| Crystal | Space group | Theory | Result |
|---|---|---|---|
| hexagonal AuRh$_2$Pt$_{11}$Ga$_6$Hf$_6$ | P$\bar{6}$m2 | ML-r2SCAN meta-GGA | elastic constant (C11) 311 GPa |
| LaMgPdGa2 | Imm2 | ML-r2SCAN meta-GGA | reflectance (450 nm) 53.1 % |
| Mg4Pt2Al3 | C2/m | ML-r2SCAN meta-GGA | least unscreened plasma energy over polarisations 4.12 eV |
| In0.375Ga0.625As0.125Sb0.875/Al0.5625Ga0.4375Sb on GaSb(001) | - | ML-HSE06 + spin-orbit coupling | predicted second layer's gap 1.24 eV |
| Ag(100) on an Y$_2$Ti$_2$O$_7$(100) substrate | - | ML-r2SCAN+rVV10 | shortest distance across 2.25 Å |
| monoclinic SmK$_3$P$_2$S$_8$ | P2$_1$/c | ML-r2SCAN+rVV10 | longitudinal sound speed 3.65 km/s |
| monoclinic Ga$_5$CrZnTaMg$_2$ | Pm | ML-r2SCAN meta-GGA | permittivity at 633 nm (ε2) 30.9 |
| trigonal WInTi$_3$Sc$_2$C$_4$ | P$\bar{3}$m1 | ML-r2SCAN meta-GGA | Young's modulus 268 GPa |
| monoclinic Ga$_3$ScP$_4$ | Cm | ML-r2SCAN meta-GGA | hole polaron mass 0.80 m_e |
| Pm-3m PdCu3(100) on P43212 Cu2S(102) | - | ML-r2SCAN+rVV10 | interface dipole -0.01 eV |
| monoclinic Pt$_2$Bi$_5$Ge$_3$Sb$_5$O$_{30}$ | C2 | ML-r2SCAN+rVV10 | volume 12.6 Å³ per atom |
| monoclinic Bi$_3$TlSmPrS$_8$ | P2$_1$/m | ML-r2SCAN+rVV10 shifted to the HSE06 gap | direct absorption at 589 nm 0.4 per μm |